ML estimates (not calculations)

[ML-HSE06 + spin-orbit coupling] Cd0.6875Mg0.3125S0.4375Se0.5625/Ge0.1875Si0.8125 heterojunction on a (001) GaAs substrate (remark: this method failed a lab check): hole barrier from the first layer into the second = -1.21 eV